Estimates, from a fitted model

# ML-estimated thermal conductivity [W/(cm K)]; ML-estimated Debye temperature [K]
Nb2Al3Ni2Te7: 0.019 190
Cs2YbBr5: 0.0072 120
manganese(I) bromide: 0.024 180
Cs₂Sc₂Si₃O₁₀: 0.026 470
NiPSc: 0.068 530
Mn₀.₉₅Mo₀.₀₅O₂.₁₆H₀.₃₂: 0.035 500
RbCd₄Sb₀.₁₅As₂.₈₅: 0.011 180
RhClO: 0.14 260
Mn₀.₉₅Y₀.₀₅O₂: 0.11 620
BaIn2GeS6 (R3): 0.008 240
Nb₆Cr₃Si₃Te₁₁: 0.015 230
BaTi₃: 0.038 220
RbSbP₂: 0.015 190
La3Ga5O12: 0.046 450
Na₂YbDyF₈: 0.024 360
Cs3PtI7: 0.0040 98
CuSbSeCl₂: 0.009 210
LiAgSe: 0.010 230
Be₀.₃Zn₀.₇Se: 0.053 310
ZrVSb: 0.065 340
Sm₃Fe₅O₁₂: 0.048 500
BaLa₆OsI₁₂: 0.0051 120
BaCr2Se4: 0.015 230
GeBiSe: 0.011 180